Surrogate-model predictions

ML-predicted HSE06 gives a single Fe interstitial and Ga occupying one Al site side by side in wurtzite AlN a binding energy of the neutral pair of 0.11 eV.
ML-estimated HSE06 predicts that the nearest-neighbour pair of the V_O defect and an interstitial Na atom in α-quartz SiO2 has a binding energy (positive if they attract) (v_O(0) + Na_i(+1) → v_O–Na_i(+1)) of -0.02 eV.
ML-HSE06 gives a complex of the Br-on-Te substitution and the Sn_Zn substitutional defect at nearest-neighbour separation in cubic ZnTe (remark: shallow levels aren't counted) a location of ε(+1/0) above the valence band edge of 2.17 eV.
ML-HSE06 gives Sr occupying one La site and the K_i defect side by side in hexagonal La2O3 (space group P-3m1) a E_B (neutral) of 5.03 eV.